Machine-learning estimates.

We ran ML-r²SCAN+rVV10 on monoclinic Sc2S3(10-1) covered by orthorhombic ScGe(010) (remark: this method failed a lab check) and found that its work of separation is 1.1 J/m^2.
When Cl on O's site in Bi(HSeO3)(SeO3) [Cc] is calculated with ML-DD-RSH-CAM (remark: further charges may be stable), the (0/-) thermodynamic transition level above the valence band edge is 3.4 eV.
When Al7Si4As7Se7 [P3m1] is calculated with ML-hybrid DFT (HSE06), the predicted electronic band gap is 1.4 eV.
We ran ML-r²SCAN+rVV10 on GaCl2Br [Cmc21] (temperature: 300) and found that its direction-averaged phonon thermal conductivity of the isotopically pure crystal at 300 K from the Boltzmann transport equation with r2SCAN is 0.9 W/(m K).
We ran ML-r²SCAN+rVV10 on Ba6SrIn6Ag2Au (1 1 0) [F-43m] and found that its surface energy γ is 0.6 J/m^2.
When Sr2AgAu3Zn4 [P-4m2] is calculated with ML-DFT (r2SCAN), the plasma energy is 5.0 eV.
When the GaSb(001)–CuAl interface is calculated with ML-r²SCAN with HSE06 band edges (remark: this method failed a lab check), the n-type Schottky barrier height is 0.3 eV.
When Fd-3m Lu2Sn2O7(110) on R-3m PtTe(0001) is calculated with ML-r²SCAN+rVV10 (remark: this method failed a lab check), the work of separation is 0.4 J/m^2.
When AlTi4Se8 [F-43m] is calculated with ML-DFT (r2SCAN), the modulus of rigidity (G) is 32 GPa.
We ran ML-r²SCAN and r²SCAN+rVV10 on ordered Zn0.5Cd0.5Se [P42/mbc] and found that its static dielectric constant ε0 is 10.
When interstitial O in Ni3(BiO3)2 [Pnnm] is calculated with ML-DD-RSH-CAM (remark: further charges may be stable), the (+/0) thermodynamic transition level above the valence band edge is 1.1 eV.
When the Si1−xGex (x = 0.53125)/HgxZn1−xS (x = 0.25) interface on Ge(110) is calculated with ML-HSE06 + SOC (remark: this method failed a lab check), the band offset CBM(Hg0.25Zn0.75S) − CBM(Si0.46875Ge0.53125) is -0.3 eV.
We ran ML-HSE06 + SOC on the InxGa1−xAs (x = 0.9375)/InxAl1−xP (x = 0.3125) interface on GaSb(001) (remark: this method failed a lab check) and found that its band offset VBM(In0.9375Ga0.0625As) − VBM(In0.3125Al0.6875P) is 0.3 eV.
We ran ML-DFT (r2SCAN) on the (110) surface of Sb3ScO [Pm-3m] and found that its E_vac − EF is 4.2 eV.
We ran an ML model of the study of adsorption in HSE06+D4 (starting from r²SCAN's structures) on Hf5Ge3 (10-10) [P63/mcm] and found that its adsorption energy of oxygen from HSE06 with the D4 dispersion correction is -3.5 eV.
When a NiAs-type RhTe(10-10) contact on hexagonal K3P(0001) is calculated with ML-r²SCAN+rVV10 with HSE06 band edges (remark: this method failed a lab check), the n-type Schottky barrier height is 0.4 eV.